crystal; space group; theory; bulk resistivity at room temperature [uOhm cm]
intermetallic Sc2Ta4Ti3Fe6; P-3m1, no. 164; ML-DFT-r2SCAN; 34.2
YIrGa3; I4mm; ML-DFT-r2SCAN; 27.3